Estimates for ideal, clean interfaces

* tetragonal BaZrN$_2$(001) covered by cubic LiI(100): ML-predicted r2SCAN+rVV10 separation work 0.51 J/m2